KLi(NO₃)₂ (101) in I4̄2d, tetragonal / ML-r²SCAN / ionization energy: 6.44 eV